{"formula": "potassium vanadium telluride K2VTe3", "sg": "No. 2", "xc": "ML-r2SCAN+rVV10", "remark": "without LO-TO splitting", "top zone-centre optical mode [cm^-1]": 316}
{"formula": "amorphous CoSc (atomic ratio Co:Sc = 81:19)", "xc": "ML-DFT (r2SCAN)", "remark": "a learned potential made the glass", "gravimetric density [g cm⁻³]": 7.26}